According to ML-r2SCAN+rVV10, Ba9Eu3Ag4O2 [C2/m] has a predicted band gap of 0.00 eV. At the ML-DFT-HSE06 level, TiMo6Se8 [R-3] shows a predicted band gap of 0.04 eV. At the ML-DFT-r2SCAN level, the NiAs/ZnS (001) interface shows an interface energy of 1.10 J/m². At the ML-r2SCAN+U level, NaCdCrF6 [P-31c] shows a mean electron mass of 1.38 electron masses. At the ML-DFT-r2SCAN level, Ca/Ba site exchange in BaCaGe [Pnma] (charge: 0) shows an energy to exchange two nearby atoms of 0.42 eV. At the ML-r2SCAN+rVV10 level, BaLaPSe2S [Cmcm] shows a mean electron mass of 0.53 electron masses. At the ML-r2SCAN+rVV10 level, glassy Al0.43Si0.3Zn0.27O1.102N0.275 (remark: a learned potential made the glass) shows a Young's modulus of 127 GPa. At the ML-r2SCAN+rVV10 level, glassy (SiO2)0.824(Al2O3)0.094(B2O3)0.082 (remark: a learned potential made the glass) shows a Young's modulus of 63 GPa. According to ML-RPBE, the Sr2MgPtO6(100) surface [Fm-3m] has an adsorption energy of C by RPBE of 3.08 eV. According to ML-HSE06 + spin-orbit coupling, GaSb/Zn0.125Mg0.875S on InP(110) (remark: this method failed a lab check) has a hole barrier from the first layer into the second of 2.54 eV. According to ML-r2SCAN+rVV10 with HSE06 band edges, the BaSe3 (001)/SiS2 (010) heterojunction has a valence offset (film less substrate) of 0.47 eV. At the ML-r2SCAN+rVV10 level, glassy Ge24Si15Sb20Te41 (remark: a learned potential made the glass) shows a density of 5.19 g/cm³. According to ML-DFT-HSE06, Hg4SiSe6 [C222] has a predicted band gap of 0.90 eV. At the ML-r2SCAN+rVV10 level, CdSc4As4S [R3m] shows a bulk modulus of 84 GPa. At the ML-DFT-HSE06 level, the (013) surface of Y11FeAl20O48 [F222] (from the bulk band edges) shows an ionization potential of 7.31 eV. At the ML-DFT-r2SCAN level, Au2AgIn [P4/mmm] shows a bulk modulus of 112 GPa.